# Predictions of a model fitted to DFT for materials that may not exist (not simulated directly)

AlZn10Ga4Ir12Pt11 (Pmmm) by ML-r²SCAN -> shear elastic modulus 94 GPa